orthorhombic Mg6Sm6Ba3Se2O16 (space group Pnma, #62)
functional: ML-r²SCAN
K/μ: 1.71

triclinic Hf3Ca2BaO9 (space group P-1, #2), (0 0 1) surface, from the bulk band edges
functional: ML-HSE06
electron affinity: 0.34 eV